Estimates, from a fitted model

ML-estimated Young's modulus [GPa]
C2Ge3Ni6 = 166
CeSi₂GeMo₂ = 215
Cu5Ni4Pt = 176
Mo₅Ge₀.₄₅Si₂.₅₅ = 322
Rh5Al6 = 254
Ba₀.₉₂Ni₄As₁₀.₈₂Sn₁.₁₈ (Im3̄, #204) = 130
V₂Si₈Ni₄Ru = 241
Gd-Fe-Ni compound GdFe₀.₁₇Ni₂.₈₃ (R3̄m, #166) = 134
Fe-Ni compound Fe₀.₄₆Ni₀.₅₄ = 198
tantalum titanium boride Ta₀.₇Ti₀.₃B₂ = 577
vanadium rhodium phosphide VRhP = 256
MnGa0.9Cu2Si0.1 = 115
Ca-Zn-Ga compound Ca₄ZnGa₄ = 64
GaFe3Si (Pm-3m) = 210
Ta-Co compound Ta₇Co₆ = 270
In3Pd0.75Rh1.25 = 135